# Predictions of a model fitted to DFT for possibly hypothetical materials (not calculations)

When amorphous Se-Te-Sb-Ge (26 at.% Te, 25 at.% Sb and 18 at.% Ge, balance Se) is calculated with ML-r2SCAN+rVV10 (remark: a learned potential made the glass), the E-modulus is 20.9 GPa.
When Ga-B-Ta glass (33 at.% B and 20 at.% Ta, balance Ga) is calculated with ML-DFT (r2SCAN) (remark: a learned potential made the glass; the modulus is about 15% above a fully relaxed glass's), the E-modulus is 139 GPa.
We ran ML-r2SCAN+rVV10 on amorphous TeMgON (26.3 at.% Te, 14.8 at.% Mg, 41.8 at.% O and 17.1 at.% N) (remark: a learned potential made the glass) and found that its E-modulus is 59 GPa.
When amorphous Hf-Sb-Te (33 at.% Sb and 31 at.% Te, balance Hf) is calculated with ML-r2SCAN+rVV10 (remark: a learned potential made the glass), the E-modulus is 49.5 GPa.
When amorphous Ge28As4Te68 is calculated with ML-r2SCAN+rVV10 (remark: a learned potential made the glass), the E-modulus is 20.9 GPa.
We ran ML-r2SCAN+rVV10 on amorphous Sb-Te-Ge-Se (24 at.% Te, 19 at.% Ge and 16 at.% Se, balance Sb) (remark: a learned potential made the glass) and found that its E-modulus is 26.7 GPa.
When amorphous Sb-S-Bi (31 at.% S and 16 at.% Bi, balance Sb) is calculated with ML-r2SCAN+rVV10 (remark: a learned potential made the glass), the E-modulus is 28.5 GPa.
When amorphous titanium lanthanum oxide (La/(Ti+La) = 0.27) is calculated with ML-r2SCAN+rVV10 (remark: a learned potential made the glass), the E-modulus is 108 GPa.
We ran ML-r2SCAN+rVV10 on amorphous ITZO (In:Sn:Zn = 37:33:30) (remark: a learned potential made the glass) and found that its E-modulus is 112 GPa.
When amorphous Si-Sb (48 at.% Sb, balance Si) is calculated with ML-r2SCAN+rVV10 (remark: a learned potential made the glass), the E-modulus is 54 GPa.
We ran ML-DFT (r2SCAN) on Co-Fe-Ta-Cu glass (19 at.% Fe, 7 at.% Ta and 2 at.% Cu, balance Co) (remark: a learned potential made the glass; the modulus is about 15% above a fully relaxed glass's) and found that its E-modulus is 162 GPa.
When amorphous C55H40Si5 at 2.087 g/cm³ is calculated with ML-r2SCAN+rVV10 (remark: a learned potential made the glass), the E-modulus is 163 GPa.